# Learned estimates of DFT results for known or invented materials (not calculations)

Calculations on Ge/Si0.9375Sn0.0625 on Si0.9375Sn0.0625(001) with ML-HSE06+SOC (remark: this method failed a lab check) yield an electron barrier from the first layer into the second layer of -0.46 eV.
With ML-r2SCAN+rVV10, we obtain for the Cu (110)–1L-PdSe2 interface an unrelaxed W_sep of 1.90 J/m^2.
Calculations on Sr3CrN3 [Cmcm, no. 63] (at a temperature of 300 K) with ML-r²SCAN yield a κ_L (isotopically pure) of 4.9 W/m·K.
Calculations on the NaSbO3/NaNbxSb1−xO3 (x = 0.75) heterojunction (substrate: NdGaO3(001)) with an ML model of a dielectric-dependent hybrid+SOC (remark: this method failed a lab check) yield an electron barrier from the first layer into the second layer of 0.79 eV.
With ML-r²SCAN, we obtain for Pd2Au2Zn [P6/mmm, no. 191] an estimated energy gap of 0.00 eV.
With ML-r²SCAN, we obtain for YAu2In [Fm-3m] an electron-phonon resistivity at 300 K of 23.3 μΩ-cm.
Calculations on Ag2MgSnO4 [Pnma, no. 62] with ML-r²SCAN yield a CBM effective mass of 0.39 m0.
With ML-r2SCAN+U, we obtain for a neutral lithium vacancy defect in Li4NbTlO5 [Fmmm, no. 69] (in the lithium-rich limit) an E_form of 4.18 eV.
Calculations on C9H10N2O4S [P21] with ML-r2SCAN+rVV10 yield a rigidity modulus of 6.4 GPa.
With ML-r2SCAN+rVV10 with HSE06 band edges, we obtain for Re(0001) on LaOCl(001) (matlockite structure) an electron barrier height of 1.70 eV.
Calculations on tetragonal ZrAl3 (001) on a cubic MgAl2O4 (110) substrate with ML-r2SCAN+rVV10 (remark: this method failed a lab check) yield a work of separation W_sep of 1.51 J/m^2.
With ML-r2SCAN+rVV10, we obtain for Rh(111) on Nb2C(01−12) (anti-CdI2 structure) (remark: this method failed a lab check) a work of separation W_sep of 4.51 J/m^2.
Calculations on the (0001) surface plane of BiTaS2 [P-6m2, no. 187] with ML-r2SCAN+rVV10 yield a surface energy γ of 0.51 J/m^2.
Calculations on the (011) surface of PdSc2O4 [Immm] with ML-r²SCAN yield a valence band maximum below the vacuum level of 5.14 eV.
Calculations on BeBaS2 [P3m1] with ML-HSE yield an estimated energy gap of 2.76 eV.
With ML-r2SCAN+rVV10 with HSE06 band edges, we obtain for a C49 ZrSi2 (010)/orthorhombic K2PtS2 (001) stack (remark: this method failed a lab check) an electron barrier height of 0.94 eV.